Within ML-r2SCAN, N3O7F in Cm is found to have a high-frequency dielectric constant of 2.34. Hf4Si3N in Pm-3m was studied in ML-PBEsol+SOC, where its electron-phonon resistivity at 300 K equals 35.6 μΩ-cm. Se vacancy in P4Se4 in I-42m was studied in ML-HSE06 (remark: further charges may be stable), where its (−/0) acceptor level above the valence band equals 1.90 eV. Ge11MoS24 in R-3 was studied in ML-HSE06+D3, where its formation energy from the elements equals -0.31 eV per atom. Within ML-r²SCAN+U, K2BaSnF6 in P63/mmc is found to have a CBM effective mass of 1.08 m_e. Within ML-PBEsol, CoNi3MoRu in C2/m is found to have an estimated VBM–CBM gap of 0.00 eV. Cu3Au(111) on Ti-ended Ti2SC(0001) (211 MAX structure) was studied in ML-r²SCAN+rVV10 (remark: this method failed a lab check), where its ideal work of separation (W_sep) equals 4.01 J m⁻². the Li4Mn3Se8(10-11) surface in P6222 was studied in ML-r2SCAN, where its surface energy σ equals 0.39 J m⁻². Within ML-HSE06, NaTi2I6 in C2 is found to have an estimated VBM–CBM gap of 1.32 eV. TlIrF5 in C2/c was studied in ML-r2SCAN, where its hole mass equals 2.94 m_e. Within ML-DD-RSH-CAM, Ge_As in gallium arsenate (GaAsO4) in P3121 (remark: further charges may be stable) is found to have a (−/0) acceptor level above the valence band of 3.72 eV. Within ML-r2SCAN, a neutral Ni vacancy in YNiSi2 in Cmcm (Ni-rich) is found to have a defect formation energy of 1.99 eV. Within ML-r2SCAN, CdZrSb2 in I-42d is found to have a r2SCAN electronic dielectric constant of 13.9. Within ML-HSE06+SOC, the ZnS0.3125Se0.6875/AlAs0.375P0.625 interface grown on GaAs(110) (remark: this method failed a lab check) is found to have a VBO (ZnS0.3125Se0.6875 relative to AlAs0.375P0.625) of -0.43 eV. Within ML-r2SCAN, Na4Mn4As3PH4O20 in C2/m is found to have a shear modulus μ of 43.3 GPa. Y2Mn2AsPS15 in C2/m was studied in ML-DD-r²SCANH with spin-orbit coupling, where its estimated VBM–CBM gap equals 1.74 eV.